Estimates, from a fitted model

Table. ML-estimated band gap [eV].
DyGeS2: 1.5
Zn0.03Cd0.97Cr2S4: 1.6
Nb0.85RhSb0.9Bi0.1: 0.63
Zr0.95Ti0.05O2: 4.7
Bi4S4Sb: 0.58
ScP1.71S0.29: 0.67
AsITe: 1.3
GaP0.99N0.01 (No. 216): 2.2
In3PrSe6: 1.0
Ga0.2Sn0.8Te: 0.29
Ba0.46Si2Sr0.54 (Pnma): 1.3
Si0.6Ru0.4O2: 1.8
S0.25Te0.75: 0.8
AsBrFeS2: 1.6
BeS5Sb2Sr2Ta2: 0.79
Ba5Rb2S3Se6Y2: 3.1
Ce0.7Sm0.3O1.9: 3.1
HgLu1.6Yb0.4Se4: 1.3
Rb3BO3 (rubidium orthoborate) (No. 14): 4.1
Al0.07Ga0.93Sb: 0.8
K0.94Li0.06YGeS4: 3.1
AlTlS2: 2.7
In1.6Al0.4Ga3N5: 2.4
K2MgSn3S8: 2.4
O2PdSr2: 1.7
InP0.79Sb0.21: 0.9
KSe: 1.7
LaNb3Ni3O12: 2.8
AuBr3K (No. 12): 1.5
Ge2S17Sc6Se2Zn6: 2.2
Os0.85Rh0.15P2: 1.0
Cr2NaPS10: 1.4